strontium titanate (100)/zirconium diselenide (0001) interface by ML-r2SCAN+rVV10 → minimum atom–atom distance between film and substrate 3.01 Å
zinc (0001)/Ti3O (0001) interface by ML-r2SCAN+rVV10 → minimum atom–atom distance between film and substrate 2.66 Å
NbAu2 (10-10)/calcium hydride bromide (001) interface by ML-r2SCAN+rVV10 → minimum atom–atom distance between film and substrate 2.68 Å
I41/a BaAu2O4(112) on Cm ScAl3N4(010) [wurtzite (11-20)] by ML-r2SCAN+rVV10 → minimum atom–atom distance between film and substrate 1.69 Å
MnIr (112)/cubic zinc sulfide (110) interface by ML-r2SCAN+rVV10 → minimum atom–atom distance between film and substrate 2.28 Å
P42/mnm TiO2(100) on Immm Sr2PdO3(001) by ML-r2SCAN+rVV10 → minimum atom–atom distance between film and substrate 2.58 Å
trivanadium silicide (100)/thorium (111) interface by ML-r2SCAN+rVV10 → minimum atom–atom distance between film and substrate 2.76 Å
Ta2Te3 (20-1)/strontium sulfide (100) interface, coincidence cell 4 by ML-r2SCAN+rVV10 → minimum atom–atom distance between film and substrate 3.51 Å